Learned estimates of DFT results for real and hypothetical materials (not calculations).

ML-HSE06 + spin-orbit coupling run on GaAs0.0625P0.9375/In0.125Ga0.875P on GaAs0.8125P0.1875(001) (remark: this method failed a lab check) finished: conduction band offset Ec(second layer) − Ec(first layer) = 0.1 eV
ML-r2SCAN with HSE06 band edges run on Ti2WO4(PO4)2 (Pbcn), interstitial Ti, in the growth that favours it most (remark: further charges may be stable) finished: formation energy for EF in the middle of the band gap = -0.3 eV
ML-r²SCAN run on ZnZrCoRh (#216) finished: Drude plasma energy ħΩ_p = 3.1 eV
ML-r²SCAN run on ScWC₂ (#141), (100) surface plane finished: work function φ = 3.6 eV
ML-r²SCAN run on stack with a mixed oxide of strontium (75%) and tellurium (25%) between amorphous SiO₂ and amorphous HfO₂ (remark: a learned potential made the glass; this method failed a lab check; the HfO2 is largely crystalline) finished: gate threshold voltage shift = -1.02 V
an ML model of a dielectric-dependent hybrid + spin-orbit coupling run on interface of β-(InₓGa₁₋ₓ)₂O₃ (x = 0.25) with β-Al₁.₂₅In₀.₅Ga₀.₂₅O₃ on β-Al₀.₇₅In₀.₅Ga₀.₇₅O₃(−201) (remark: this method failed a lab check) finished: conduction band offset Ec(second layer) − Ec(first layer) = 0.7 eV
ML-r²SCAN run on a-ZrO₂-SiO₂ (34 mol% SiO₂, balance ZrO₂) (remark: a learned potential made the glass) finished: zero-frequency dielectric constant = 15
ML-r²SCAN run on ScPd/AlGaN₂(000-1) contact finished: interfacial energy = 0.2 J m⁻²
ML-r²SCAN run on CdAl₂Te₄ (#121), V_Te⁰ defect, Te-rich finished: defect formation energy = 2.5 eV
ML-r²SCAN run on InB4Mo7W (P-43m), (100) surface finished: surface energy σ = 2.8 J m⁻²
ML-r²SCAN run on La₂Al₄Sn₄TeAu (#81) finished: modulus of elasticity in shear = 21 GPa
ML-r2SCAN with HSE06's shift run on a-TiO₂-Al₂O₃-B₂O₃-La₂O₃ (molar ratio 63.9:16.3:10.2:9.5) (remark: a learned potential made the glass; this method failed a lab check) finished: estimated Tauc gap energy ET = 4.3 eV